Estimates, from a fitted model

Columns: ML-estimated band gap [eV]; ML-estimated bulk modulus [GPa]; ML-estimated ΔH_f [eV/atom]
Na2CdSn2Se6 (sodium cadmium tin selenide): 2.1, 20.6, -0.70
TlRb(TeSe4)2: 1.4, 19.5, -0.26
Al0.03CuIn0.97S2 (aluminum copper indium sulfide): 1.5, 68, -0.63
SmY5TiS7O4: 1.4, 91, -2.81
Zr0.94C0.06Cl2: 1.4, 34.1, -1.98
LiInGe2 (lithium indium germanide): 0.57, 48.5, -0.17
RbAsS2F2: 3.0, 15.0, -1.47
In2FeO3.8Se0.2: 1.9, 153, -1.75
monoclinic La0.4Bi1.6S3 (lanthanum bismuth sulfide) (C2/m): 0.9, 48.3, -0.71
AgTm0.75In0.25Se2: 1.6, 56, -1.12
KPr2Ag3Te5: 1.2, 36.1, -1.02
LuP0.5V0.5S4: 1.8, 48.5, -1.25
KCr0.96Fe0.04O2 (potassium chromium iron oxide): 2.6, 132, -2.17
CsGeLa3O7: 4.9, 92, -3.15
Ho2Te3 (holmium telluride): 1.0, 43.8, -1.56
Na2Be3Sn2O8 (sodium beryllium tin oxide): 4.2, 118, -2.38